Al0.375Ga0.625As0.0625Sb0.9375/Hg0.125Zn0.125Mg0.75Te on In0.625Al0.375Sb(001)
functional: ML-HSE06 + SOC
remark: this method failed a lab check
conduction-band offset (second layer minus the first layer): 0.51 eV

Hg$_{0.6875}$Cd$_{0.3125}$S$_{0.6875}$Se$_{0.3125}$/InAsP (18.75% P) heterojunction grown on InAs$_{0.1875}$P$_{0.8125}$(001)
functional: ML-HSE06 + SOC
remark: this method failed a lab check
conduction-band offset (second layer minus the first layer): 0.46 eV

ZnSSe (81.25% Se)/ZnMgS (18.75% Zn) heterojunction grown on GaAs(001)
functional: ML-HSE06 + SOC
remark: this method failed a lab check
conduction-band offset (second layer minus the first layer): 0.43 eV

In0.5Ga0.5As/AlAs0.75Sb0.25 on GaP(001)
functional: ML-HSE06 + SOC
remark: this method failed a lab check
conduction-band offset (second layer minus the first layer): -0.05 eV